| Compound | Space group | Case | Functional | Remark | Result |
|---|---|---|---|---|---|
| orthorhombic Ca6Al2In6S17 | Pmna, No. 53 | sulfur vacancy | an ML model of the study of a defect (r2SCAN+rVV10, against HSE06's band edges) | further charges may be stable | ΔHf of the defect at EF = E_VBM + Eg/2 in its most favorable growth limit 1.18 eV |
| Zn3HgTe4 | P-43m | Br on Te's site, in the growth that favours it most | ML-r2SCAN+rVV10 with HSE06 band edges | further charges may be stable | ΔHf (EF = E_VBM + Eg/2) 0.73 eV |
| cubic aluminum nitride | Fm-3m, No. 225 | carbon on the nitrogen site, in the growth environment that most promotes this defect | ML-r2SCAN with HSE06 band edges | further charges may be stable | ΔHf (EF = E_VBM + Eg/2) 0.17 eV |
| monoclinic Na2Bi2Ti3O10 | Pc, No. 7 | chromium on the titanium site, in the growth environment that most promotes this defect | ML-r2SCAN with HSE06 band edges | further charges may be stable | ΔHf (EF = E_VBM + Eg/2) 0.21 eV |
| monoclinic ErMoO4Cl | C2/m, No. 12 | calcium on the erbium site, in the growth environment that most promotes this defect | ML-r2SCAN with HSE06 band edges | further charges may be stable | ΔHf (EF = E_VBM + Eg/2) 1.04 eV |
| orthorhombic Ba2ZnO3 | Immm, No. 71 | barium vacancy, in the growth environment that most promotes this defect | ML-r2SCAN with HSE06 band edges | further charges may be stable | ΔHf (EF = E_VBM + Eg/2) 1.10 eV |
| orthorhombic HgZn3S4 | Pmn2_1, No. 31 | chlorine on the sulfur site | an ML model of the study of a defect (r2SCAN, against HSE06's band edges) | further charges may be stable | ΔHf of the defect at EF = E_VBM + Eg/2 in its most favorable growth limit 0.46 eV |
| trigonal Sc4In2O9 | P-3c1, No. 165 | erbium on the indium site, in the growth environment that most promotes this defect | ML-r2SCAN with HSE06 band edges | further charges may be stable | ΔHf (EF = E_VBM + Eg/2) 0.13 eV |
| monoclinic TiSi2O6 | C2/c, No. 15 | aluminum on the silicon site | an ML model of the study of a defect (r2SCAN, against HSE06's band edges, with one trapped carrier's self-interaction removed) | further charges may be stable | ΔHf of the defect at EF = E_VBM + Eg/2 in its most favorable growth limit 0.88 eV |
| rhombohedral YPbOF3 | R-3m, No. 166 | thulium on the yttrium site, in the growth environment that most promotes this defect | ML-r2SCAN with HSE06 band edges | further charges may be stable | ΔHf (EF = E_VBM + Eg/2) 0.15 eV |
| orthorhombic calcium titanate | Pnma, No. 62 | lanthanum on the calcium site | an ML model of the study of a defect (r2SCAN, against HSE06's band edges) | further charges may be stable | ΔHf of the defect at EF = E_VBM + Eg/2 in its most favorable growth limit -1.93 eV |
| monoclinic Sr2Zr3O8 | C2/m, No. 12 | niobium on the zirconium site, in the growth environment that most promotes this defect | ML-r2SCAN with HSE06 band edges | further charges may be stable | ΔHf (EF = E_VBM + Eg/2) -0.49 eV |
| orthorhombic Ca5Nd6O14 | Cmc2_1, No. 36 | oxygen self-interstitial, in the growth environment that most promotes this defect | ML-r2SCAN with HSE06 band edges | further charges may be stable | ΔHf (EF = E_VBM + Eg/2) 0.54 eV |
| NbSeCl3 | P2/c | S on Cl's site, in the growth that favours it most | ML-r2SCAN+rVV10 with HSE06 band edges | further charges may be stable | ΔHf (EF = E_VBM + Eg/2) 0.76 eV |
| Ba3Sr2Ge30N24O16 | Pm | Al on Ge's site | an ML model of the study of a defect (r2SCAN, against HSE06's band edges) | further charges may be stable | ΔHf of the defect at EF = E_VBM + Eg/2 in its most favorable growth limit 0.97 eV |
| MgCd3O4 | P-43m | interstitial H | an ML model of the study of a defect (r2SCAN, against HSE06's band edges) | further charges may be stable | ΔHf of the defect at EF = E_VBM + Eg/2 in its most favorable growth limit -0.47 eV |